Task: estimate the ML-r²SCAN result for the 4H-SiC (000-1)/MoRh3 interface.
Answer: interface energy 0.33 J/m²

Task: estimate the ML-r²SCAN result for the Si (110)/LaSe interface.
Answer: interface energy 1.00 J/m²

Q: What does ML-r²SCAN give for the InGaP2 (001)/ScGa2 interface?
A: The interface energy is 0.12 J/m².

Q: What does ML-r²SCAN give for the GaSb (100)/ScSi interface?
A: The interface energy is 0.33 J/m².

Task: estimate the ML-r²SCAN result for the 4H-SiC (000-1)/ErAu interface.
Answer: interface energy 1.49 J/m²

Q: What does ML-r²SCAN give for the O-terminated diamond (100)/Hf5Sn3 interface?
A: The interface energy is -4.75 J/m².

Task: estimate the ML-r²SCAN result for Cr3Si on α-Ga2O3(0001).
Answer: interface energy 1.05 J/m²

Q: What does ML-r²SCAN give for NbNi3 on Cd2SeTe(110)?
A: The interface energy is 1.11 J/m².

Task: estimate the ML-r²SCAN result for the AlGaN2 (0001)/Sc3CoC4 interface.
Answer: interface energy -0.02 J/m²

Task: estimate the ML-r²SCAN result for the AlSb (110)/HfN interface.
Answer: interface energy 1.13 J/m²

Task: estimate the ML-r²SCAN result for the AlGaN2 (000-1)/Rh2P interface.
Answer: interface energy 2.36 J/m²

Task: estimate the ML-r²SCAN result for the InGaAs2 (001)/PdGa5 interface.
Answer: interface energy 0.47 J/m²

Q: What does ML-r²SCAN give for the 3C-SiC (100)/CoSi interface?
A: The interface energy is 2.17 J/m².

Task: estimate the ML-r²SCAN result for TaSn2 on β-Ga2O3(100).
Answer: interface energy 0.85 J/m²

Task: estimate the ML-r²SCAN result for the AlAs (001)/Ru2B3 interface.
Answer: interface energy 1.39 J/m²

Q: What does ML-r²SCAN give for the GaSb (100)/PtTe interface?
A: The interface energy is 0.36 J/m².

Q: What does ML-r²SCAN give for Zr5Si3 on β-Ga2O3(100)?
A: The interface energy is -2.19 J/m².

Q: What does ML-r²SCAN give for the InAlP2 (110)/Na interface?
A: The interface energy is -0.52 J/m².

Q: What does ML-r²SCAN give for TiIr on InAs(110)?
A: The interface energy is 0.66 J/m².

Q: What does ML-r²SCAN give for the Ga2AsP (110)/HfGe2 interface?
A: The interface energy is 0.62 J/m².

Q: What does ML-r²SCAN give for Hf5Si3 on Si(110), with segregated Zr?
A: The interface energy is 0.45 J/m².

Task: estimate the ML-r²SCAN result for the O-terminated diamond (111)/Sc3Si5 interface.
Answer: interface energy -5.85 J/m²

Q: What does ML-r²SCAN give for the β-Ga2O3 (001)/Y5Ge3 interface?
A: The interface energy is -3.86 J/m².

Task: estimate the ML-r²SCAN result for the Ga2AsP (001)/Y5Ge3 interface.
Answer: interface energy -0.90 J/m²